Neural-network predictions for possibly hypothetical materials:

When CuYAl$_4$Se$_8$ (C2) is calculated with ML-r2SCAN meta-GGA, the max. longitudinal piezo voltage constant g is 48 mV m/N. We ran ML-r2SCAN meta-GGA on Ba$_2$CuTe$_2$F$_2$ (P-4m2) and found that its lowest Drude plasma frequency is 0.28 eV. When Ho$_2$GeO$_4$S (I-42d) is calculated with ML-r2SCAN meta-GGA, the vibrational free energy at 100 K is 58.2 meV per atom. We ran ML-r2SCAN meta-GGA on Pb$_2$Si$_2$O$_7$ (C2) (temp. 300 K) and found that its ρc_v is 2.12 MJ/(m³ K). When CaAlInSb (C2/m) is calculated with ML-r2SCAN meta-GGA, the volume-normalised absorption cross-section of a small spherical particle in water over 400–700 nm is 11.4 μm²/μm³. We ran ML-r2SCAN meta-GGA on La$_2$VPd$_9$ (P4/mmm) and found that its bulk modulus divided by modulus of rigidity is 2.61. When Ca$_6$Co$_2$AgIr$_2$Au (C2) is calculated with ML-r2SCAN meta-GGA, the DOS at E$_F$ is 0.407 per eV per atom. We ran ML-r2SCAN meta-GGA on ScTaO$_4$ (scandium tantalate) (Pnma) and found that its ZPVE is 70.4 meV per atom. When Y$_2$MgO$_4$ (Fd-3m) is calculated with ML-r2SCAN+rVV10, the T$_D$ derived from the average phonon frequency is 633 K. We ran ML-r2SCAN+rVV10 on LiAg$_2$NbTe$_4$ (P-42m) and found that its m$_h$* (∥ c) is 0.74 m_e. We ran ML-r2SCAN+rVV10 on YCdAgSnGe$_6$Te$_{11}$ (C2/m) and found that its T$_D$ derived from the average phonon frequency is 180 K. When Zr$_3$Mn$_3$Cu$_6$AgSe$_{13}$ (P-1) is calculated with ML-r2SCAN+rVV10, the ferromagnetic stabilization energy relative to the lowest competing magnetic order is -16 meV per magnetic atom.